Surrogate-model predictions

[surrogate HSE06] h-BN in P63/mmc, hexagonal, phosphorus-on-nitrogen substitution paired with interstitial vanadium (remark: shallow levels aren't counted): transition level below conduction band (+1/0) = 2.08 eV
[ML-predicted HSE06] β-Ga2O3, Na at a Ga site paired with a Sn_Ga substitution: association energy for Na_Ga(+1) + Sn_Ga(+1) → Na_Ga–Sn_Ga(+2) = -0.04 eV
[ML-HSE06] tetragonal SrTiO3, Ga on O's site next to a vacancy of O (remark: shallow levels aren't counted): transition level above valence band (+2/+1) = 2.38 eV
[surrogate HSE06] TiO2, -6 state of Ca(Ti) diffusing via V(Ti), rutile: migration energy = 1.85 eV
[ML-estimated HSE06] CuAu-I ordered InGaAs2 in P-4m2, Cd on In's site next to Ga on As's site, an ordered alloy (remark: shallow levels aren't counted): transition level above valence band (+1/0) = 0.04 eV
[surrogate HSE06] bulk 2H-WS2, one Co atom in an interstitial position paired with the S monovacancy at nearest-neighbour distance (remark: shallow levels aren't counted): transition level above valence band (0/-1) = 1.15 eV
[surrogate HSE06] α-Al2O3, Cu at an interstitial site adjacent to Zr on the Al sublattice (remark: shallow levels aren't counted): position of the +1/0 level above the VBM = 6.22 eV
[ML-HSE06] SiC, Ru interstitial [+3], 4H: long-range migration barrier = 3.03 eV
[estimated HSE06] rutile SnO2, Nb on Sn's site next to Se on O's site: binding energy (attraction positive) for Nb_Sn(+1) + Se_O(0) → Nb_Sn–Se_O(+1) = 0.07 eV
[estimated HSE06] c-Si, O replacing a Si atom next to a Cr interstitial: binding energy of the pair in charge state 0 = 2.12 eV
[ML-HSE06] monoclinic HfO2, nearest-neighbour configuration of Si at a site normally held by O and one O atom in an interstitial position: energy released by the reaction Si_O(+2) + O_i(-2) → Si_O–O_i(0) = 3.53 eV
[ML-HSE06] beta-Si3N4, La on Si's site next to Zr on Si's site: binding energy in the neutral charge state = 0.36 eV
[ML-predicted HSE06] diamond, C_i-Mn_i complex: neutral-state association energy = 5.68 eV
[ML-HSE06] m-ZrO2, single Na atom replacing Zr and Si at a site normally held by Zr on neighbouring sites (remark: shallow levels aren't counted): transition level above valence band (0/-1) = 0.78 eV
[ML-HSE06] zinc-blende ZnTe, 0 state of interstitial Mg: rate-limiting migration barrier = 1.03 eV
[surrogate HSE06] HfZrO4 in Pc, W in place of one Hf atom beside S in place of one O atom, an ordered alloy (remark: shallow levels aren't counted): energy of the +4/+2 transition above the valence band top = 1.64 eV
[ML-HSE06] zinc-blende AlAs, one Be atom in place of a host Al atom in the first coordination shell of one Fe atom in an interstitial position: binding energy (positive if they attract) (Be_Al(-1) + Fe_i(+2) → Be_Al–Fe_i(+1)) = 1.12 eV
[ML-estimated HSE06] hafnon, HfSiO4, first-neighbour pair formed by a single N interstitial and Mg at a site normally held by Si: fixed-charge binding energy (q = -1) = 1.78 eV
[ML-HSE06] rutile GeO2 in P42/mnm, single Be interstitial next to a single N interstitial (remark: shallow levels aren't counted): +4/+3 thermodynamic level below the CBM = 3.58 eV
[ML-predicted HSE06] bixbyite In2O3, La-on-In substitution immediately neighbouring C substituting for O: binding energy of the +6 complex = 0.21 eV
[estimated HSE06] orthorhombic Si2N2O, Sb in place of one Si atom beside a Na_Si substitution (remark: shallow levels aren't counted): E_C − ε(0/-1) = 4.48 eV
[ML-predicted HSE06] bulk 2H-MoS2, substitutional Be on the Mo site with a single As atom replacing S as its nearest neighbour: binding energy (positive if they attract) (As_S(-1) + Be_Mo(-2) → As_S–Be_Mo(-3)) = -0.27 eV
[ML-predicted HSE06] SiGe, ordered as zinc blende (the real alloy is random), Bi on Si's site next to Sr on Ge's site: energy lowering upon pairing, Bi_Si(+1) + Sr_Ge(-2) → Bi_Si–Sr_Ge(-1) = 1.06 eV
[ML-HSE06] zinc-blende GaAs, Si on the Ga site paired with substitutional Te on the As sublattice: neutral binding energy = -0.25 eV